Crystal & Theory & Remark & WF_eff [eV] \\
\hline
HfSiO4/crystalline MoTiN2 interface, interfacial oxygen 7 nm⁻² & ML-r²SCAN & a learned potential made the glass; this method failed a lab check & 6.01 \\
Al2O3/Bi3Co interface, interfacial oxygen 2 nm⁻² & ML-r²SCAN & a learned potential made the glass; this method failed a lab check & 4.63 \\
Al2O3/crystalline Hf3SnC4 interface, interfacial oxygen 4.5 nm⁻² & ML-r²SCAN & a learned potential made the glass; this method failed a lab check & 3.77 \\
Al2O3/crystalline Mo3TaC4 interface, interfacial oxygen 4.5 nm⁻² & ML-r²SCAN & a learned potential made the glass; this method failed a lab check & 4.39 \\
Sc3Pt on amorphous HfO2 with 7 O/nm² between them & ML-r²SCAN & a learned potential made the glass; this method failed a lab check & 3.38 \\
SiO2/Pb3Mo interface & ML-r²SCAN & a learned potential made the glass; this method failed a lab check & 3.93 \\
HfO2/Sn3Tc interface, interfacial oxygen 2 nm⁻² & ML-r²SCAN & a learned potential made the glass; this method failed a lab check & 4.51 \\
Zn3Ni on amorphous HfO2 & ML-r²SCAN & a learned potential made the glass; this method failed a lab check & 3.78 \\